# Estimates from a network trained on simulations for materials that may not exist

ML-r2SCAN run on silica with a FeRu overlayer (remark: a learned potential made the glass; this method failed a lab check) finished: EWF = 4.38 eV
ML-r2SCAN run on Si₃Ag₁₄Sb₃Pd₃Au₁₀ in Ima2 finished: ωp = 3.75 eV
ML-r²SCAN with HSE06 band edges run on BaYCuSe3 in Pnma, P on Se's site, in the growth that favours it most (remark: further charges may be stable) finished: defect formation energy at mid-gap = 1.09 eV
ML-r²SCAN+rVV10 run on tin (100) bonded to palladium silicide (112̄1) (remark: this method failed a lab check) finished: work of separation = 1.82 J/m^2
ML-HSE06 run on CsGa5Te8 in I-4m2 finished: estimated bandgap energy = 1.06 eV
ML-HSE06 run on Pb₄HfTi₃O₁₂(100) surface in I4mm, from the bulk band edges finished: E_vac − E_VBM = 5.79 eV
ML-r2SCAN run on amorphous 73.5SiO₂·18.4ZnO·8.1B₂O₃ (remark: a learned potential made the glass) finished: static relative permittivity = 4.68
ML-r²SCAN+rVV10 run on LiLu₄Mg₄Ag₃Te₉S₃ in P1̄ finished: shear modulus G = 23.0 GPa